Machine-learning estimates, not calculations

ML-r²SCAN+rVV10 predicts that F-43m CdTe(100) on Pn-3m SiC2N4(100) has a W<sub>sep</sub> of 1.32 J m⁻².
ML-r²SCAN+rVV10 predicts that orthorhombic BaCu<sub>2</sub>S<sub>2</sub> (100) covered by cubic Ge (100) has a W<sub>sep</sub> of 1.61 J m⁻².